Machine-learning estimates, not calculations

Compound; Theory; Remark; Work of separation [J/m²]
YIr2(111) covered by Cu3Au(111); ML-estimated r²SCAN+rVV10; -; 3.3
TlBr(110) covered by InSe(0001) (P-6m2); ML-estimated r²SCAN+rVV10; -; 0.3
Pd(111)/HfC(110); ML-estimated r²SCAN+rVV10; this method has passed no lab check, and failed one on pairs that react; 4.6
Li3Sb(100) covered by CaMoO4(101); ML-estimated r²SCAN+rVV10; -; 1.4
t-ZrO2(100) covered by CuCl(100); ML-estimated r²SCAN+rVV10; -; 0.8
SrPd5(10-10) covered by MnPt(101); ML-estimated r²SCAN+rVV10; -; 3.6
Na(110) on RuB2(110) (ruthenium diboride structure); ML-estimated r²SCAN+rVV10; this method has passed no lab check, and failed one on pairs that react; 1.8
TiSi2(021) (Cmcm) covered by NdHg(100); ML-estimated r²SCAN+rVV10; -; 2.8
Nb(100) covered by V2C(111); ML-estimated r²SCAN+rVV10; -; 4.6
YGe3(010) covered by HfRu(110); ML-estimated r²SCAN+rVV10; -; 3.8
Cs2S(100) covered by LaRh2(100); ML-estimated r²SCAN+rVV10; this method failed a lab check: work of separation; 0.9
ScRh3(100) covered by ZrPtGe(001); ML-estimated r²SCAN+rVV10; -; 4.5
Cmcm SrSn(001) on Cc Cu2SiSe3(010); ML-estimated r²SCAN+rVV10; this method failed a lab check: work of separation; 1
Ce(111) on MgSiN2(100) (β-NaFeO2 structure); ML-estimated r²SCAN+rVV10; this method failed its lab check; 2.3
Ag2O(100) covered by BAs(110); ML-estimated r²SCAN+rVV10; -; 2.3
LaNi2(100) covered by VIr3(110); ML-estimated r²SCAN+rVV10; -; 4.1
Pnma TiSi(001) on P63/mmc CuS(0001); ML-estimated r²SCAN+rVV10; -; 2.5
LaRu2(100) covered by Ti5Si3(10-10); ML-estimated r²SCAN+rVV10; -; 4
F-43m ZnTe(111)A on P-3c1 Mg4Nb2O9(0001); ML-estimated r²SCAN+rVV10; -; 0.6
CsAgO(110) covered by Mo2N(001); ML-estimated r²SCAN+rVV10; this method failed a lab check: work of separation; 1.1
MnPt(001) covered by IrSi(011); ML-estimated r²SCAN+rVV10; -; 3.7
F-43m NiMnSb(100) on C2/m Gd3BiO3(100); ML-estimated r²SCAN+rVV10; this method failed a lab check: work of separation; 1.8
Mg2Ge(110) covered by TiO2(110) (P4_2/mnm); ML-estimated r²SCAN+rVV10; -; 1.7
CaMnO3(010) covered by CaZnF4(001); ML-estimated r²SCAN+rVV10; -; 1.7
Fm-3m Pd(110) on Fm-3m HoS(100); ML-estimated r²SCAN+rVV10; -; 3
Au(111) on NbC(001) (rock salt structure); ML-estimated r²SCAN+rVV10; this method has passed no lab check, and failed one on pairs that react; 1.7
Mg2Ge(110) covered by CoSi(110); ML-estimated r²SCAN+rVV10; this method failed a lab check: work of separation; 2.2
I41md NbP(101) on P42/mnm Ti2N(110); ML-estimated r²SCAN+rVV10; -; 4.8
MnAs(10-11) covered by Zr2InN(0001); ML-estimated r²SCAN+rVV10; -; 3.4
Fm-3m HfB12(110) on I-42d ZnSnSb2(110); ML-estimated r²SCAN+rVV10; this method failed a lab check: work of separation; 1.9
Hf2Ge(112) covered by Mo2C(010); ML-estimated r²SCAN+rVV10; -; 5
TlErS2(0001) covered by CoB(001); ML-estimated r²SCAN+rVV10; this method failed a lab check: work of separation; 0.7